crystal, symmetry, method, bulk over shear modulus
Ba6Cr2O, P-3m1, ML-DFT (r2SCAN), 2.03